Estimates, from a fitted model

One useful number: SrRuSn₂Pd has an ML-estimated Debye temperature Θ_D of 221 K.

One useful number: ErAgS2 has an ML-estimated Debye temperature Θ_D of 202 K.

One useful number: CeSi₃ has an ML-estimated Debye temperature Θ_D of 396 K.

One useful number: Sr2CuTe0.52W0.48O6 has an ML-estimated Debye temperature Θ_D of 396 K.

One useful number: HoNiSi has an ML-estimated Debye temperature Θ_D of 433 K.

One useful number: InSc₂Fe (#123) has an ML-estimated Debye temperature Θ_D of 322 K.

One useful number: Co₂Sn₉Sr has an ML-estimated Debye temperature Θ_D of 221 K.

One useful number: GaNi₂Pd has an ML-estimated Debye temperature Θ_D of 350 K.

One useful number: Ca₃As₁₄ has an ML-estimated Debye temperature Θ_D of 231 K.

One useful number: TiSnP has an ML-estimated Debye temperature Θ_D of 375 K.

One useful number: Ca₂Zn₂P₃ has an ML-estimated Debye temperature Θ_D of 372 K.